Machine-learning estimates, not calculations

4H-SiC, interstitial C and Pt occupying one Si site on neighbouring sites by surrogate HSE06 => binding energy for E_F pinned at mid-gap 2.61 eV
monoclinic HfO2, single Hf vacancy paired with the La_Hf substitutional defect at nearest-neighbour distance by ML-predicted HSE06 => binding energy of the 0 complex 1.34 eV
InGaZnO4 in P2/m, nearest-neighbor pair of an I_O substitution and substitutional Ga on the Zn sublattice, an ordered alloy by ML-predicted HSE06 => charge-conserving binding energy for Ga_Zn(+1) + I_O(+1) → Ga_Zn–I_O(+2) -0.54 eV
wurtzite GaN in P63mc, substitutional Si on the Ga sublattice paired with interstitial Cu by surrogate HSE06 => binding energy (positive if they attract) (Si_Ga(+1) + Cu_i(+2) → Si_Ga–Cu_i(+3)) -1.01 eV
alpha-Al2O3 in R-3c, P_O-S_O pair by ML-estimated HSE06 => binding energy (attraction positive) for P_O(+3) + S_O(0) → P_O–S_O(+3) 1.88 eV
HfZrO4 in Pc, magnesium substituting for zirconium paired with a titanium atom occupying a hafnium site, an ordered alloy by surrogate HSE06 => binding energy (positive if they attract) (Fermi level at mid-gap) 0.2 eV